At the ML model of a learned potential level, amorphous As20Te80 shows a density ρ of 5.68 g/cm3.
According to ML-r2SCAN+rVV10, 2L-Mo3Br8 (remark: this method failed a lab check) has an interlayer separation energy of 0.218 J m⁻².
According to ML-DFT (r2SCAN), Sr2Nb2Sb4Pd11Pt2 in Amm2 has a compression modulus of 122 GPa.
At the ML-r2SCAN+rVV10 level, a CdZnTe2(100) [zincblende (110)]/Ga2Te5(100) junction, fit 2 (remark: this method failed a lab check) shows a work of interfacial separation of 0.22 J m⁻².